Note: every value here is a machine-learned estimate of the named method's result; none was calculated or measured. Some random noise has been added.

Based on ML-estimated HSE06, the binding energy (energy released when two neutral defects form a neutral pair) for one Hf atom in place of a host W atom adjacent to a single Ba atom replacing W in monolayer WS2 is estimated at about 0.9 eV.
The table lists the ML-estimated HSE06 pair binding energy for the 1NN complex of an extra N atom on the monolayer with one Mg atom in place of a host Te atom in monolayer MoTe2 (remark: all defects neutral) as about 2.5 eV.
For a complex of Sb occupying one Al site and the Au_i defect at nearest-neighbour separation in AlAs, ML-estimated HSE06 gives the pairing energy (isolated neutral defects minus neutral pair, positive if bound) as about 1.5 eV.
Note on one Ag atom adsorbed on the sheet adjacent to the Ge_Mo substitutional defect in monolayer MoSe2: pair binding energy (neutral charge states, negative if unbound) with ML-estimated HSE06 is 1.6 eV.
For the defect-defect binding energy of an interstitial Cl atom next to one C atom in place of a host Al atom in θ-Al2O3 (remark: all defects neutral), ML-estimated HSE06 yields 4.2 eV.
Question: For the first-neighbour pair formed by a single C interstitial and Ni at an interstitial site in zinc-blende ZnS, what is the binding energy (neutral pair relative to its separate neutral parts, positive if bound) in ML-estimated HSE06? Answer: 3.51 eV.
The pairwise binding energy that ML-estimated HSE06 assigns to a defect pair in monolayer MoSe2 with Br on the Se sublattice next to Mn on the Mo sublattice (remark: all defects neutral) is 1.6 eV.
Our ML-estimated HSE06 estimate of the defect-pair binding energy (all species neutral, positive for attraction) for substitutional B on the Al site in the first coordination shell of a single Mn interstitial in wurtzite AlN is 2.1 eV.
Question: For a defect pair in Cu2O with substitutional As on the Cu site next to an extra Cu atom between lattice sites, what is the pair binding energy (energy of the isolated neutral defects minus that of the neutral pair) in ML-estimated HSE06? Answer: 0.7 eV.
Method: ML-estimated HSE06; property: binding energy (energy released when two neutral defects form a neutral pair); structure: an extra Co atom between lattice sites with the B_i defect as its nearest neighbour in hexagonal La2O3; value: about 2.40 eV.
In the ML-estimated HSE06 description of one Sc atom in place of a host Ga atom next to one Mn atom in place of a host Ga atom in zinc-blende GaP, the binding energy (neutral pair relative to its separate neutral parts, positive if bound) is 0.3 eV.
We consider H on the O sublattice as a nearest neighbour of the Sc interstitial in Sc2O3 (Ia-3), for which the ML-estimated HSE06 neutral-state binding energy is 1.0 eV.
The short answer is that the ML-estimated HSE06 defect-defect binding energy for one Ni atom in place of a host Ti atom with the Au_i defect as its nearest neighbour in SrTiO3 (I4/mcm) (remark: all defects neutral) is 1.3 eV.
With the ML-estimated HSE06 functional, the pair stabilization energy (energy saved by combining two neutral defects into a neutral complex) for a pair of adjacent defects in AlAs comprising the Ti interstitial and the Au_i defect works out to about 1.4 eV.
